Neural-network predictions (not calculations).

CrCoIr2 (Pmmn); ML-r²SCAN; bulk resistivity at room temperature: 23 uOhm cm